# Estimates from a network trained on simulations

At the ML-r²SCAN+rVV10 level, monoclinic CeTl2Te3 [No. 12] shows a splitting between the lowest and second-lowest conduction bands of 0.00 eV.
According to ML-r²SCAN+rVV10, triclinic Ga10PbN2H8Cl2 [No. 2] has a splitting between the lowest and second-lowest conduction bands of 0.28 eV.
According to ML-r²SCAN+rVV10, trigonal Y2CClF [No. 150] has a splitting between the lowest and second-lowest conduction bands of 0.85 eV.
At the ML-r²SCAN+rVV10 level, triclinic Mg7Sr14Sb8Te6As10 [No. 1] shows a splitting between the lowest and second-lowest conduction bands of 0.15 eV.